Q: What does ML-DFT (r2SCAN) give for tetragonal PtPd2 (I4/mmm)?
A: The spin-orbit-corrected formation energy per atom is -0.03 eV per atom.

Task: estimate the ML-r²SCAN+rVV10 result for monoclinic InCl3 (C2/m).
Answer: spin-orbit-corrected formation energy per atom -1.44 eV per atom